Surrogate-model predictions

4H-SiC, one Au atom in place of a host Si atom immediately neighbouring the Sn-on-Si substitution by ML-estimated HSE06 (remark: shallow levels aren't counted) → ε(0/-1) above the valence band maximum 0.85 eV
crystalline InGaZnO4, with Ga and Zn ordered in rows, one Ag atom in place of a host Ga atom with interstitial O as its nearest neighbour by surrogate HSE06 (remark: shallow levels aren't counted) → +2/+1 level relative to the VBM 0.16 eV
alpha-GaN, complex of C in place of one Ga atom and a Zr atom occupying a Ga site by ML-estimated HSE06 (remark: shallow levels aren't counted) → thermodynamic charge transition level (+2/+1) from the valence band 2.67 eV
α-quartz SiO2, nearest-neighbor pair of a scandium atom occupying a silicon site and phosphorus on the silicon site by ML-estimated HSE06 (remark: shallow levels aren't counted) → energy of the 0/-2 transition above the valence band top 6.7 eV
wurtzite AlN, first-neighbour pair formed by Ge at a site normally held by Al and the O interstitial by ML-predicted HSE06 (remark: shallow levels aren't counted) → transition level for -1/-3 relative to the VBM 5.38 eV
cubic BN, one Si atom in place of a host B atom directly beside the Zr_B substitutional defect by surrogate HSE06 (remark: shallow levels aren't counted) → ε(0/-1) − E_V 5.49 eV
HfZrO4 (Pc), Mg on Hf's site next to P on Zr's site, an ordered alloy by ML-HSE06 (remark: shallow levels aren't counted) → ε(+1/-1) referenced to the valence band edge 1.22 eV
monoclinic HfO2 (P21/c), C at a site normally held by Hf and the Li_Hf substitutional defect side by side by ML-HSE06 (remark: shallow levels aren't counted) → transition level above valence band (0/-1) 1.17 eV
monoclinic Ga2O3, extra, interstitial N atom beside a missing Ga atom by ML-HSE06 (remark: shallow levels aren't counted) → position of the +2/+1 level above the VBM 1.41 eV
zinc-blende GaAs (F-43m), nearest-neighbour configuration of the In_Ga substitutional defect and Re at a site normally held by Ga by ML-HSE06 (remark: shallow levels aren't counted) → transition level for +2/+1 relative to the VBM 0.23 eV
α-Al2O3 (R-3c), Lu on Al's site next to S on O's site by estimated HSE06 (remark: shallow levels aren't counted) → ε(+4/+2) above the valence band maximum 0.72 eV
C (Fd-3m), first-neighbour pair formed by one Cr atom in an interstitial position and a single As atom replacing C by ML-estimated HSE06 (remark: shallow levels aren't counted) → position of the 0/-1 level above the VBM 4.65 eV